Machine-learning estimates, not calculations

| crystal | functional | remark | result |
|---|---|---|---|
| hexagonal Ti (10-11) with a C15 ZrW₂ (110) overlayer | estimated r2SCAN+rVV10 | - | ideal work of separation (W_sep) 5.04 J/m^2 |
| D0a TaNi₃ (010) with a tetragonal CuAu (001) overlayer | estimated r2SCAN+rVV10 | - | ideal work of separation (W_sep) 4.26 J/m^2 |
| monoclinic LuNbO₄ (110) with a cubic CoSi (100) overlayer | estimated r2SCAN+rVV10 | this method failed a lab check: work of separation | ideal work of separation (W_sep) 1.07 J/m^2 |
| CrB-type TaB (010) with a tetragonal Nb₅Se₄ (100) overlayer | estimated r2SCAN+rVV10 | - | ideal work of separation (W_sep) 2.22 J/m^2 |
| tetragonal Na₂HgO₂ (110) with a cubic Ca (110) overlayer | estimated r2SCAN+rVV10 | this method failed a lab check: work of separation | ideal work of separation (W_sep) 1.94 J/m^2 |
| hexagonal ZnS (0001)B with a fluorite CaF₂ (111) overlayer | estimated r2SCAN+rVV10 | - | ideal work of separation (W_sep) 0.38 J/m^2 |
| Cmce Ga(001) on Fm-3m Au(100) | estimated r2SCAN+rVV10 | - | ideal work of separation (W_sep) 1.97 J/m^2 |
| rhombohedral Sr₂NBr (10-11) with a tetragonal TiGa₃ (001) overlayer | estimated r2SCAN+rVV10 | this method failed a lab check: work of separation | ideal work of separation (W_sep) 0.7 J/m^2 |
| monoclinic CuAl (10-1) with a hexagonal VP (10-10) overlayer | estimated r2SCAN+rVV10 | - | ideal work of separation (W_sep) 2.17 J/m^2 |
| Tl (0001)/GaN (11−20) interface | estimated r2SCAN+rVV10 | this method failed its lab check | separation work 0.81 J/m^2 |
| I41/a BaWO4(001) on Fm-3m BaO(100) | estimated r2SCAN+rVV10 | - | ideal work of separation (W_sep) 0.64 J/m^2 |
| cubic LaRu₂ (100) with a cubic LaSb (100) overlayer | estimated r2SCAN+rVV10 | - | ideal work of separation (W_sep) 1.84 J/m^2 |